bilayer Ag2SO3 by ML-r²SCAN+rVV10 (remark: this method failed a lab check) → interfacial work of separation 0.40 J m⁻²
bilayer TiAs by ML-r²SCAN+rVV10 (remark: this method failed a lab check) → interfacial work of separation 0.42 J m⁻²
BL Pd<sub>5</sub>AlI<sub>2</sub> by ML-r²SCAN+rVV10 (remark: this method failed a lab check) → interfacial work of separation 0.39 J m⁻²
BL LiOH by ML-r²SCAN+rVV10 (remark: this method failed a lab check) → interfacial work of separation 0.31 J m⁻²
BL GePHO<sub>3</sub> by ML-r²SCAN+rVV10 (remark: this method failed a lab check) → interfacial work of separation 0.26 J m⁻²
BL BiPO<sub>4</sub> by ML-r²SCAN+rVV10 (remark: this method failed a lab check) → interfacial work of separation 0.39 J m⁻²
BL PtTe by ML-r²SCAN+rVV10 (remark: this method failed a lab check) → interfacial work of separation 0.71 J m⁻²
BL MnI<sub>2</sub> by ML-r²SCAN+rVV10 (remark: this method failed a lab check) → interfacial work of separation 0.20 J m⁻²
BL PdCl<sub>2</sub> by ML-r²SCAN+rVV10 (remark: this method failed a lab check) → interfacial work of separation 0.26 J m⁻²
BL YTe<sub>2</sub>S by ML-r²SCAN+rVV10 (remark: this method failed a lab check) → interfacial work of separation 0.39 J m⁻²
BL GeCVH<sub>3</sub>O<sub>3</sub> by ML-r²SCAN+rVV10 (remark: this method failed a lab check) → interfacial work of separation 0.35 J m⁻²
bilayer MnSe2O5(OH) by ML-r²SCAN+rVV10 (remark: this method failed a lab check) → interfacial work of separation 0.35 J m⁻²
bilayer 1T′-WTe2 by ML-r²SCAN+rVV10 (remark: this method failed a lab check) → interfacial work of separation 0.34 J m⁻²
bilayer Nb2O5 by ML-r²SCAN+rVV10 (remark: this method failed a lab check) → interfacial work of separation 0.44 J m⁻²
BL MoNiTe<sub>4</sub> by ML-r²SCAN+rVV10 (remark: this method failed a lab check) → interfacial work of separation 0.38 J m⁻²
BL NbTaS<sub>4</sub> by ML-r²SCAN+rVV10 (remark: this method failed a lab check) → interfacial work of separation 0.37 J m⁻²
bilayer P2Te3 by ML-r²SCAN+rVV10 (remark: this method failed a lab check) → interfacial work of separation 0.33 J m⁻²
BL InAgCl4 by ML-r²SCAN+rVV10 (remark: this method failed a lab check) → interfacial work of separation 0.22 J m⁻²
bilayer Sb2Se2S by ML-r²SCAN+rVV10 (remark: this method failed a lab check) → interfacial work of separation 0.30 J m⁻²
BL TiO<sub>2</sub> by ML-r²SCAN+rVV10 (remark: this method failed a lab check) → interfacial work of separation 0.38 J m⁻²
bilayer CaB2N2H10 by ML-r²SCAN+rVV10 (remark: this method failed a lab check) → interfacial work of separation 0.28 J m⁻²
BL VCl<sub>2</sub> by ML-r²SCAN+rVV10 (remark: this method failed a lab check) → interfacial work of separation 0.20 J m⁻²
BL MnBr<sub>2</sub> by ML-r²SCAN+rVV10 (remark: this method failed a lab check) → interfacial work of separation 0.20 J m⁻²